Task: estimate the ML-r2SCAN meta-GGA result for W2B on BAs(001).
Answer: interface energy E_int 2.15 J/m²